These calculated values have been blurred a little, so none is exact

approximate HSE06 hybrid DFT gives the Ca_Hf–Lu_Hf complex in baddeleyite-type HfO₂ (remark: the host may rearrange around Ca_Hf–Lu_Hf(+2); the host may rearrange around Ca_Hf–Lu_Hf(+1)) a transition level ε(+2/+1) measured from the VBM of 0.32 eV.